| Crystal | Space group | Method | Electron effective mass [m_0] |
|---|---|---|---|
| C17H12O2 | P-1 | ML-r²SCAN+rVV10 | 6.4 |
| Sr2ReO5(OH) | Cm | ML-DFT-r2SCAN | 3.3 |
| SrCu4TiO17P4 | P4212 | ML-DFT-r2SCAN | 17.5 |
| In2Mg16SiS12O9 | P-1 | ML-DFT-r2SCAN | 0.42 |
| AsH7N16O3F7 | C2 | ML-r²SCAN+rVV10 | 21.6 |
| Bi2CdO4 | P2/c | ML-DFT-r2SCAN | 0.79 |
| Ta2EuO6 | Pnma | ML-DFT-r2SCAN | 1.73 |
| AlGaSe3 | Cmc21 | ML-r²SCAN+rVV10 | 0.36 |
| C8H11AsO3S2 | P-1 | ML-r²SCAN+rVV10 | 4.2 |
| RuFeCs4O6 | P2/c | ML-r²SCAN+U | 18.0 |
| C13H22N2O2 | P-1 | ML-r²SCAN+rVV10 | 7.0 |
| LaH8PbC8O4 | Pmm2 | ML-r²SCAN+rVV10 | 2.42 |
| Sr(BBr4)2 | C2/c | ML-r²SCAN+rVV10 | 1.47 |
| ScPbLiS4 | Imma | ML-DFT-r2SCAN | 0.35 |
| ordered Na0.5Li0.5B6Te9F | P1 | ML-DFT-r2SCAN | 0.73 |
| SnZnSe3 | I-42d | ML-r²SCAN+rVV10 | 0.169 |